Estimates from a network trained on simulations for known or invented materials (not first-principles results):

Compound & Space group & System & Method & Remark & Result \\
\hline
CaMnO$_3$ & C222$_1$, orthorhombic & absolute temperature 300 K & ML-r2SCAN+U & - & lattice thermal conductivity κ$_l$ in the absence of isotopic disorder 5.1 W/(m·K) \\
La$_2$AlP$_3$ & Pnma, orthorhombic & - & ML-r2SCAN & - & estimated band gap 0.21 eV \\
In$_{0.9375}$Al$_{0.0625}$As$_{0.5}$P$_{0.5}$/Hg$_{0.125}$Zn$_{0.375}$Mg$_{0.5}$Se heterojunction on InP(001) & - & - & ML-HSE06 with spin–orbit coupling & this method failed a lab check & VBO (first layer − the second layer) 0.92 eV \\
Sr$_{0.5}$Pb$_{0.5}$Zr$_{0.5}$Sn$_{0.5}$O$_3$/Ba$_{0.5}$Pb$_{0.5}$HfO$_3$ heterojunction on Sr$_{0.5}$Pb$_{0.5}$Hf$_{0.5}$Sn$_{0.5}$O$_3$(001) & - & - & an ML model of a dielectric-dependent hybrid with spin–orbit coupling & this method failed a lab check & CBO (second layer − the first layer) -0.23 eV \\
BaMgF4 & Cmc21 & Bi on F's site, in the growth that favours it most & ML-r2SCAN with HSE06 band edges & further charges may be stable & formation energy for E$_F$ in the middle of the band gap 2.92 eV \\
HfZrTiNi$_4$Bi$_4$ & Pm, monoclinic & - & ML-HSE06 & - & estimated band gap 0.28 eV \\
Ag2ZnSnTe4 & I-4 & at 300 K & ML-r2SCAN & - & lattice thermal conductivity κ$_l$ in the absence of isotopic disorder 1.65 W/(m·K) \\
Y$_2$Fe$_2$Cd & P3m1, trigonal & - & ML-PBEsol & - & modulus of elasticity in shear 28.8 GPa \\
monoclinic ZrTe$_3$(001)/tetragonal BaSrTi$_2$O$_6$(100) [perovskite (110)] junction & - & - & ML-r2SCAN+rVV10 & this method failed a lab check & ideal work of separation 0.35 J/m2 \\
rhombohedral Ba$_3$W$_2$O$_9$(01$\bar{1}$2)/cubic NaI(110) junction & - & - & ML-r2SCAN+rVV10 & this method failed a lab check & ideal work of separation 0.49 J/m2 \\
In$_{0.5}$Ga$_{0.5}$As/AlSb heterojunction on In$_{0.875}$Al$_{0.125}$P(001) & - & - & ML-HSE06 with spin–orbit coupling & this method failed a lab check & VBO (first layer − the second layer) -0.48 eV \\
amorphous TiO$_2$-Nb$_2$O$_5$-ZrO$_2$ (molar ratio 55.2:14.9:29.9) & - & - & ML-r2SCAN+rVV10 & a learned potential made the glass & material density 4.57 g/cm³ \\
bilayer Cu3Se2O6Br2 & - & - & ML-r2SCAN+rVV10 & this method failed a lab check & W$_{sep}$ 0.257 J/m2 \\
tetragonal Ag$_2$BaGeS$_4$(100) covered by cubic Ir$_3$Ge$_7$(110) & - & - & ML-r2SCAN+rVV10 with HSE06 band edges & this method failed a lab check & Schottky barrier to the conduction band 1.10 eV \\
Yb on β-Ga2O3(010) & - & - & ML-r2SCAN & - & interfacial energy -5.17 J/m2 \\
Cr$_3$W$_2$O$_{15}$ & I$\bar{4}$, tetragonal & - & ML-r2SCAN & - & electron effective mass m* 4.1 m_e \\
(011)-oriented Rb$_3$NpSe$_4$ surface & P2/c, monoclinic & - & an ML model of the study of adsorption in HSE06 (starting from r2SCAN+rVV10's structures) & - & E$_{ads}$ of CO (HSE06) -0.27 eV \\
PbS & Cmcm, orthorhombic & (Pb_S + S_Pb) defect complex, charge: 0 & ML-r2SCAN+rVV10 & - & total energy change on exchanging the positions of two nearby atoms 4.15 eV \\
K$_2$YAcSe$_4$ & P2/m, monoclinic & - & ML-r2SCAN+rVV10 & - & hole eff. mass 0.99 m_e \\
Hf$_3$GeSi$_2$O$_{12}$ & I4$_1$/a, tetragonal & absolute temperature 300 K & ML-r2SCAN+U & - & lattice thermal conductivity κ$_l$ in the absence of isotopic disorder 8.9 W/(m·K) \\
Ba$_4$AsO$_2$ & R$\bar{3}$m, rhombohedral & neutral O vacancy, in the oxygen-rich limit & ML-r2SCAN & - & formation enthalpy 6.27 eV \\
Au(InF$_4$)F & R3, rhombohedral & - & ML-r2SCAN and HSE06 & - & ε$_s$ 6.8 \\
Pb$_7$Ti$_4$Sn$_3$O$_{21}$ & R3, rhombohedral & neutral Pb vacancy, in the lead-rich limit & ML-r2SCAN & - & formation enthalpy 4.03 eV \\
V$_3$Pt/O-terminated diamond(110) interface & - & - & ML-r2SCAN & - & interfacial energy -3.00 J/m2 \\
amorphous SiO2/HfO2 with an oxide layer of 75% Ag and 25% Pa & - & - & ML-r2SCAN & a learned potential made the glass; this method failed a lab check; the HfO2 is largely crystalline & threshold voltage shift -0.811 V \\
Th$_2$AlI$_2$N$_{11}$ & P$\bar{3}$, trigonal & - & ML-r2SCAN & - & estimated band gap 2.62 eV \\
GdSi/ZnO(000$\bar{1}$) interface & - & - & ML-r2SCAN & - & interfacial energy -4.19 J/m2 \\
Ag$_3$Bi$_2$SnSe$_6$ & C2/m, monoclinic & - & ML-r2SCAN & - & Drude plasma energy ħΩ_p 2.63 eV \\
amorphous Al$_2$O$_3$-SiO$_2$-HfO$_2$ (molar ratio 51.5:31.8:16.7) & - & - & ML-r2SCAN with HSE06's shift & a learned potential made the glass; this method failed a lab check & estimated E$_g$ (Tauc) 6.09 eV \\
ErPtSi & Pnma, orthorhombic & - & ML-PBEsol & - & electrical resistivity at 300 K 31.7 μΩ-cm \\
cubic NaF(100)/hexagonal MgTe(11$\bar{2}$0) junction & - & - & ML-r2SCAN+rVV10 & this method failed a lab check & ideal work of separation 0.34 J/m2 \\
Pd$_3$Ga & I4/mmm, tetragonal & (Ga_Pd + Pd_Ga) defect complex, charge: 0 & ML-r2SCAN & - & total energy change on exchanging the positions of two nearby atoms 1.04 eV \\